the In0.625Ga0.375As/In0.25Al0.75As interface, strained to GaAs (001) was studied in ML-HSE06 with spin–orbit coupling (remark: this method failed a lab check), where its conduction band offset ΔEc (positive if lower in In0.625Ga0.375As) equals 0.7 eV. Within ML-r²SCAN, a neutral C monovacancy in Lu6C4S17 [P2/c] (C-rich chemical potentials) is found to have a formation energy of 0.9 eV. Within ML-HSE06 with spin–orbit coupling, the Si0.03125Ge0.96875/Si0.46875Ge0.53125 interface, strained to Ge (001) (remark: this method failed a lab check) is found to have a conduction band offset ΔEc (positive if lower in Si0.03125Ge0.96875) of -0.3 eV. ZnIr6Zr12 [Im-3] was studied in ML-r²SCAN, where its predicted electronic band gap equals 0.0 eV.